Learned estimates of DFT results for materials that may not exist (not simulated directly)

[ML-r²SCAN] Ca3Fe6SiB2 [#62]: 400–700 nm absorption cross section per volume of a sphere in water in the small-particle limit = 19 μm²/μm³
[ML-r²SCAN] Ti4Al4Si2Mo3C3 [#119]: 400–700 nm absorption cross section per volume of a sphere in water in the small-particle limit = 12 μm²/μm³
[ML-r²SCAN] intermetallic Hf5Bi4 [#221]: 400–700 nm absorption cross section per volume of a sphere in water in the small-particle limit = 14 μm²/μm³
[ML-r²SCAN] intermetallic TaCoRu2 [#225]: 400–700 nm absorption cross section per volume of a sphere in water in the small-particle limit = 7.9 μm²/μm³
[ML-r²SCAN] AlIn3 [I4/mmm]: 400–700 nm absorption cross section per volume of a sphere in water in the small-particle limit = 2.6 μm²/μm³
[ML-r²SCAN] intermetallic MgPtAg2 [#63]: 400–700 nm absorption cross section per volume of a sphere in water in the small-particle limit = 24 μm²/μm³
[ML-r²SCAN] Zn4RuMnSi2 [P-6m2]: 400–700 nm absorption cross section per volume of a sphere in water in the small-particle limit = 11 μm²/μm³
[ML-r²SCAN] strontium vanadium boride Sr3V7B2 [#194]: 400–700 nm absorption cross section per volume of a sphere in water in the small-particle limit = 17 μm²/μm³
[ML-r²SCAN] intermetallic Ca2Pd3Al9 [#15]: 400–700 nm absorption cross section per volume of a sphere in water in the small-particle limit = 10 μm²/μm³
[ML-r²SCAN] intermetallic LaNb3Sn2 [#74]: 400–700 nm absorption cross section per volume of a sphere in water in the small-particle limit = 13 μm²/μm³
[ML-r²SCAN] La2IrPd3 [P63/mmc]: 400–700 nm absorption cross section per volume of a sphere in water in the small-particle limit = 12 μm²/μm³
[ML-r²SCAN] manganese rhodium antimonide MnRh3Sb2 [#123]: 400–700 nm absorption cross section per volume of a sphere in water in the small-particle limit = 15 μm²/μm³
[ML-r²SCAN] intermetallic ScTiRuGa [#216]: 400–700 nm absorption cross section per volume of a sphere in water in the small-particle limit = 11 μm²/μm³
[ML-r²SCAN] intermetallic Zr3Sc16In2Ir3 [#123]: 400–700 nm absorption cross section per volume of a sphere in water in the small-particle limit = 17 μm²/μm³
[ML-r²SCAN+rVV10] Sb8PdTe4S3 [R-3m]: 400–700 nm absorption cross section per volume of a sphere in water in the small-particle limit = 8.7 μm²/μm³
[ML-r²SCAN] BaSr3Ni6Ge2Au8 [P4/mmm]: 400–700 nm absorption cross section per volume of a sphere in water in the small-particle limit = 23 μm²/μm³
[ML-r²SCAN] ScAl4InRh10O4 [#25]: 400–700 nm absorption cross section per volume of a sphere in water in the small-particle limit = 17 μm²/μm³
[ML-r²SCAN] intermetallic LaIrNi2 [#160]: 400–700 nm absorption cross section per volume of a sphere in water in the small-particle limit = 13 μm²/μm³
[ML-r²SCAN] TiMnSi2Ni2Te2 [#36]: 400–700 nm absorption cross section per volume of a sphere in water in the small-particle limit = 13 μm²/μm³
[ML-r²SCAN] U16Al8N7O [I-42m]: 400–700 nm absorption cross section per volume of a sphere in water in the small-particle limit = 14 μm²/μm³
[ML-r²SCAN] Ca3Te9In2 [#71]: 400–700 nm absorption cross section per volume of a sphere in water in the small-particle limit = 21 μm²/μm³
[ML-r²SCAN] intermetallic SmRe4Sn2 [#136]: 400–700 nm absorption cross section per volume of a sphere in water in the small-particle limit = 9 μm²/μm³
[ML-r²SCAN] palladium platinum tin silicide Pd3Pt3SnSi2 [#174]: 400–700 nm absorption cross section per volume of a sphere in water in the small-particle limit = 16 μm²/μm³
[ML-r²SCAN] Zr12Al3Sn4GeN6 [#99]: 400–700 nm absorption cross section per volume of a sphere in water in the small-particle limit = 14 μm²/μm³
[ML-r²SCAN] Mg6Rh2Ir [P-3m1]: 400–700 nm absorption cross section per volume of a sphere in water in the small-particle limit = 22 μm²/μm³
[ML-r²SCAN] yttrium palladium germanide Y4Pd3Ge [#25]: 400–700 nm absorption cross section per volume of a sphere in water in the small-particle limit = 21 μm²/μm³
[ML-r²SCAN] intermetallic RuSn2 [#194]: 400–700 nm absorption cross section per volume of a sphere in water in the small-particle limit = 14 μm²/μm³
[ML-r²SCAN] Er5Au4 [Pnma]: 400–700 nm absorption cross section per volume of a sphere in water in the small-particle limit = 26 μm²/μm³
[ML-r²SCAN] intermetallic Sc2ZrSnCr [#123]: 400–700 nm absorption cross section per volume of a sphere in water in the small-particle limit = 14 μm²/μm³
[ML-r²SCAN] Sr2Lu2Si2O [#139]: 400–700 nm absorption cross section per volume of a sphere in water in the small-particle limit = 16 μm²/μm³
[ML-r²SCAN] intermetallic Sc2MgRh3 [#164]: 400–700 nm absorption cross section per volume of a sphere in water in the small-particle limit = 23 μm²/μm³
[ML-r²SCAN] intermetallic BaMgAg2Ti [#174]: 400–700 nm absorption cross section per volume of a sphere in water in the small-particle limit = 26 μm²/μm³